Within ML-r2SCAN+rVV10 with HSE06 band edges, the Li2O(111)–V(110) interface is found to have an n-type Schottky barrier of 3.84 eV.

the BaO(001)–Re(0001) interface was studied in ML-r2SCAN+rVV10 with HSE06 band edges, where its n-type Schottky barrier equals 0.95 eV.

Within ML-r2SCAN+rVV10 with HSE06 band edges, the Al-terminated LiAlO2(101)–Pd(111) interface is found to have an n-type Schottky barrier of 3.74 eV.

the AlF3(11−20)–K(110) interface was studied in ML-r2SCAN+rVV10 with HSE06 band edges, where its n-type Schottky barrier equals 1.25 eV.